Machine-learning estimates, not calculations

Formula; Theory; Remark; Work of separation [J/m²]
germanium dioxide (101) [P4_2/mnm] grown on indium oxyfluoride (100) [Fddd]; estimated r2SCAN+rVV10; -; 1.64
MgAu(111) [Pm-3m] grown on PrHg(110) [Pm-3m]; estimated r2SCAN+rVV10; -; 1.96
Nb6C5(11-1) [C2/m] grown on strontium yttrium oxide (100) [Pnma]; estimated r2SCAN+rVV10; this method failed a lab check: work of separation; 1.06
titanium hydride (101) [I4/mmm] grown on niobium diarsenide (20-1) [C2/m]; estimated r2SCAN+rVV10; -; 2.03